Neither calculated nor measured, every value below is a machine-learned model's estimate of what the named method would find. Some random noise has been added.

Within the surrogate HSE approximation, the binding energy of the complex for neutral defects (energy cost of separating the pair) for Cl on Ge's site next to Cu on Ge's site in diamond-cubic Ge (Fd-3m) takes the value 1.6 eV.
According to surrogate HSE, the capture energy (drop in energy on adding one neutral interstitial to the neutral cluster) for a single Ru interstitial bound to the dopant-decorated vacancy Al3V in α-Ge equals 3.10 eV.
This section concerns Pt_i–F_O in quartz-type germanium oxide, whose binding energy (positive if they attract) (between neutral defects) in surrogate HSE is 1.4 eV.
For a system consisting of B on a host lattice site at the interface of IrSi on SiGe(100) (remark: an idealized interface), the surrogate r²SCAN segregation energy is 0.1 eV.
In this work, the interstitial trapping energy (energy before capture minus energy after, neutral charge states throughout) for one N atom in an interstitial position attached to a dopant-vacancy complex of composition As2V in Ge at the surrogate HSE level is 1.98 eV.
As for a substitutional Sr impurity paired with a substitutional Y impurity in diamond cubic Si (Fd$\bar{3}$m, no. 227), the binding energy E$_{b}$ (positive if bound) for neutral defects with surrogate HSE comes out at 2.2 eV.
Q: What is the surrogate HSE binding energy (positive if they attract) (between neutral defects) for the P–W complex (P_Ge–W_i) in zinc-blende Si0.5Ge0.5 (an ordered alloy)? A: 0.6 eV.
If surrogate HSE is used for the Te–Si complex (TeO–SiO) in wurtzite BeO (P6_3mc), the resulting association energy for neutral defects (> 0 is attractive) is about 1.5 eV.
The entry for the Ga_Si-Ag_i associate in diamond cubic elemental silicon records the surrogate HSE binding energy (positive if they attract) (between neutral defects) as about 1.72 eV.
Surrogate r²SCAN puts the interface segregation energy for Fe at an interstitial site in the interfacial region of TiZrO4/Ge(100) (remark: an idealized interface; a learned potential made the glass) at about -1.9 eV.
Next is the Se-on-Si substitution at the plane of contact between Ti3Sb and Si(100) (remark: an idealized interface), where surrogate r²SCAN puts the segregation energy per dopant atom at about -3.0 eV.
Entry for a complex of one vacancy and two S and two Al on adjoining lattice sites in diamond-cubic Ge (Fd-3m): surrogate HSE cluster binding energy (isolated neutral vacancy and dopants minus the neutral cluster) = 5.1 eV.
For the Ru(0001)-on-Zr-terminated aluminium diboride-structured ZrB2(0001) interface carrying C at an areal density of 10.3 nm^-2 (remark: this method has passed no lab check, and failed one on pairs that react), the relaxed interfacial work of separation at the surrogate r2SCAN+rVV10 level of theory is about 6.1 J m⁻².
